ML estimates for materials that may not exist (not calculations)

With ML-DFT (r2SCAN), we obtain for Ba2IrAu3Ge4 (P4mm) a K/μ of 2.68. Calculations on CuTe7Se8O32 (P1) with ML-GW (G0W0@r²SCAN) yield an estimated direct band gap with SOC of 3.63 eV. With ML-DFT (r2SCAN), we obtain for Ni4Rh4Pt (I4/mmm) a spin polarization P at the Fermi energy of -44 %. Calculations on La4Al3Sn (I4/mmm) with ML-DFT (r2SCAN) yield a reflectivity for light of wavelength 633 nm of 58.7 %. Calculations on GdScAl2Ag4Se8 (R-3m) with ML-r²SCAN+rVV10 yield a magnetic moment per atom of 0.053 Bohr magnetons per atom. Calculations on Sr6Au5Ga (P4_2) with ML-DFT (r2SCAN) yield a reflectivity for light of wavelength 450 nm of 32.1 %. With ML-DFT (r2SCAN), we obtain for SrMgTeO5 (C2/c) a cohesive energy Ec of 4.72 eV/atom. Calculations on TbBi6Pt9C2 (Cm) with ML-DFT (r2SCAN) yield an absorption cross section per unit volume of a small sphere in water from 700 to 1350 nm of 4.29 μm²/μm³.